rhombohedral C20H8S2 [R-3m] | ML-r2SCAN+rVV10 | energy of formation: 0.08 eV per atom